Ir(111) contact to ML MoSi2N4 | ML-r2SCAN+rVV10 with HSE06 band edges (remark: this method failed a lab check) | electron barrier: 1.22 eV
SrFe(SeO4)2 (P31m) | ML-r2SCAN+U and HSE06 | static dielectric constant: 10.3
2L-CoCl2 | ML-r2SCAN+rVV10 (remark: this method failed a lab check) | work of separation: 0.207 J/m²
InP–Ga0.0625In0.9375P heterointerface, pseudomorphic on GaAs(001) | ML-HSE06+SOC (remark: this method failed a lab check) | hole barrier from the first layer into the second: 0.02 eV
Ba2ZrSc3Ni6Sn6 (I4/mmm) | ML-r2SCAN+rVV10, from the Fermi surface | mean plasma frequency: 2.44 eV
Ba3CaSi8O8N8 (P1) | ML-r²SCAN (remark: without LO-TO splitting) | highest zone-center phonon frequency: 1112 cm⁻¹
CsTaGeS5 (P-1) | ML-r²SCAN | formation energy: -1.01 eV per atom
yttrium platinum aluminum oxide Y4PtAl3O12 (I4/mmm) | ML-HSE06 | predicted band gap: 1.65 eV
P63mc AlN(11-20) on I-42d ZnSnAs2(110) | ML-r2SCAN+rVV10 with HSE06 band edges | valence offset (film less substrate): -2.21 eV
Sr2Cu (Pnma) | ML-r²SCAN | formation energy: 0.01 eV per atom
amorphous Tb0.9Zr0.1O1.55 in contact with InAs | ML-r2SCAN with hybrid band edges (remark: a learned potential made the glass; this method failed a lab check; 4f levels left out) | electron barrier: 3.08 eV
sodium strontium aluminum fluoride NaSrAlF6 (Pna2_1) | ML-HSE06 | predicted band gap: 9.54 eV
La2SiO5(100)/Ag(111) interface | ML-r2SCAN+rVV10 (remark: this method failed a lab check) | work of separation: 0.73 J/m²
molybdenum osmium nitride Mo2OsN (P-6m2) | ML-r²SCAN | formation energy: -0.30 eV per atom
amorphous Ba0.7Nd0.3O1.15 in contact with GaN | ML-r2SCAN with hybrid band edges (remark: a learned potential made the glass; this method failed a lab check; 4f levels left out) | electron barrier: 0.95 eV
RhTe2 contact to ML WSe2 | ML-r2SCAN+rVV10 | unrelaxed work of separation: 0.32 J/m²
intermetallic Y2CuZn5 (Cmcm) | ML-r²SCAN | plasma frequency: 3.73 eV
amorphous As45Ga4Si8Te43 | ML-r2SCAN+D3 (remark: a learned potential made the glass) | formation energy: 0.06 eV/atom
TaPd3 on H-terminated diamond(111) | ML-r2SCAN with HSE06 band edges (remark: this method failed a lab check) | electron barrier: 4.65 eV
CuAl3P2Te2(01-12) slab (R-3c) | ML-r2SCAN+rVV10 | ionization potential: 5.11 eV
SrCaH2Cl2 (P4mm) | ML-r2SCAN+rVV10 | bulk modulus: 46.7 GPa
PtTe contact to ML ZrS2 | ML-r2SCAN+rVV10 with HSE06 band edges (remark: this method failed a lab check) | electron barrier: 0.29 eV
Ta4NbFe2RuPt2 (Pm) | ML-r²SCAN | formation energy: -0.35 eV per atom
Sr(111) on CaWO4(001) (scheelite structure) | ML-r2SCAN+rVV10 (remark: this method failed a lab check) | work of separation: 0.93 J/m²